Surrogate-model predictions

Calculations on the tetragonal Zr₉S₂ (001)/cubic CaSe (100) interface with surrogate r2SCAN+rVV10 (remark: this method failed a lab check: work of separation) yield an ideal work of separation of 1.07 J/m^2. With surrogate r2SCAN+rVV10, we obtain for the cubic LaZn (110)/orthorhombic TiSi (001) interface an ideal work of separation of 2.33 J/m^2. Calculations on the trigonal Sc₂C (0001)/fcc Pd (100) interface with surrogate r2SCAN+rVV10 yield an ideal work of separation of 4.87 J/m^2. Calculations on the tetragonal NbPd₃ (001)/cubic Cu₃TaS₄ (110) interface with surrogate r2SCAN+rVV10 (remark: this method failed a lab check: work of separation) yield an ideal work of separation of 2.04 J/m^2. With surrogate r2SCAN+rVV10, we obtain for Pnnm Zr2Se(100) on Pm-3m YbHg(110) an ideal work of separation of 1.77 J/m^2. Calculations on the orthorhombic Ir₂Si (001)/orthorhombic La₂TiO₅ (001) interface with surrogate r2SCAN+rVV10 (remark: this method failed a lab check: work of separation) yield an ideal work of separation of 2.06 J/m^2. With surrogate r2SCAN+rVV10, we obtain for the rhombohedral BaGeF₆ (112̄0)/orthorhombic PtO₂ (110) interface an ideal work of separation of 0.93 J/m^2. Calculations on the L21 Co₂FeAl (110)/orthorhombic Pd₂B (010) interface with surrogate r2SCAN+rVV10 yield an ideal work of separation of 3.46 J/m^2. Calculations on I41/amd MoB(001) on Pm-3m BaMoO3(100) with surrogate r2SCAN+rVV10 yield an ideal work of separation of 2.42 J/m^2. Calculations on the cubic ZnS (110)/rhombohedral NaLuS₂ (101̄4) interface with surrogate r2SCAN+rVV10 yield an ideal work of separation of 0.72 J/m^2. With surrogate r2SCAN+rVV10, we obtain for the cubic ScPt (111)/tetragonal Ta₂Se (001) interface an ideal work of separation of 1.16 J/m^2. Calculations on the marcasite-type CuSe₂ (010)/orthorhombic Pd₂B (110) interface with surrogate r2SCAN+rVV10 yield an ideal work of separation of 1.17 J/m^2.